Learned estimates of DFT results for real and hypothetical materials (not calculations).

[ML-r²SCAN+rVV10] CaYAuTe3 (space group Pnma), at 300 K: volumetric heat capacity at constant volume = 1.38 MJ/(m³ K)
[ML-r2SCAN] YAu2 (space group P6/mmm): imaginary part of the interband dielectric function at 2 eV = 9.7